Machine-learning estimates, not calculations

Compound; Space group; Case; Functional; Remark; Result
sapphire (Al2O3); -; V_Al vacancy paired with the Al vacancy; ML-HSE06; shallow levels aren't counted; thermodynamic -3/-4 level above the valence band 2.39 eV
zinc blende InP; -; carbon substituting for indium complexed with an interstitial vanadium atom; surrogate hybrid DFT (HSE06); shallow levels aren't counted; (0/+1) defect level above the top of the valence band 1 eV
alpha-GaN; -; first-neighbour pair formed by an interstitial F atom and S on the N sublattice; ML-HSE06; shallow levels aren't counted; E(+2/0) − E_VBM 0.26 eV
3C-SiC; -; In_Si-V_C pair; ML-HSE06; shallow levels aren't counted; location of ε(+1/0) above the valence band edge 1.93 eV
hexagonal GeO2; -; Mo on Ge's site next to interstitial Ni; surrogate HSE06; shallow levels aren't counted; ε(+2/+1) − E_V 2.4 eV
α-quartz SiO2; -; C on O's site next to Cd on Si's site; ML-predicted HSE06; shallow levels aren't counted; ε(-1/-2) − E_V 5.63 eV
HfO2; Pca21; In at a site normally held by Hf and N occupying one O site side by side; ML-predicted HSE06; shallow levels aren't counted; ε(+4/+3) above the valence band maximum 1.22 eV
Ge-I; -; Bi-on-Ge substitution with the Mn interstitial as its nearest neighbour; ML-estimated HSE06; shallow levels aren't counted; +2/+1 charge-state transition energy above the VBM 0.35 eV
beta-Ga2O3; C2/m; one H atom in an interstitial position and C at an interstitial site side by side; surrogate HSE06; shallow levels aren't counted; E(+1/-1) − E_VBM 4.17 eV
bulk 2H-WSe2; -; Ga-on-Se substitution and substitutional P on the Se site side by side; estimated HSE06; shallow levels aren't counted; thermodynamic charge transition level (-1/-2) from the valence band 0.99 eV
anatase TiO2; I41/amd; complex of substitutional P on the Ti sublattice and a Fe_i interstitial; surrogate HSE06; shallow levels aren't counted; +3/+2 charge-state transition energy above the VBM 2.33 eV
monoclinic ZrO2; P21/c; 1NN complex of an interstitial O atom with substitutional C on the O site; ML-predicted HSE06; shallow levels aren't counted; transition level above valence band (0/-2) 3.73 eV
cubic CaF2; -; complex of an interstitial F atom and Cd substituting for Ca at nearest-neighbour separation; ML-estimated HSE06; shallow levels aren't counted; +1/0 level, VBM-referenced 1.29 eV
Hf0.5Zr0.5O2 in hafnia's polar orthorhombic form, with Hf and Zr in alternate (001) planes; -; first-neighbour pair formed by the Sr-on-Hf substitution and Na occupying one Hf site; ML-predicted HSE06; shallow levels aren't counted; 0/-1 charge-state transition energy above the VBM 1.02 eV
rutile SnO2; -; Ca_Sn substitution paired with Sc in place of one Sn atom; surrogate HSE06; shallow levels aren't counted; transition level above valence band (-1/-2) 1.53 eV
CuAu-I ordered InGaAs2; P-4m2; Mo_In-V_In complex, an ordered alloy; estimated HSE06; shallow levels aren't counted; ε(0/-1) − E_V 0.21 eV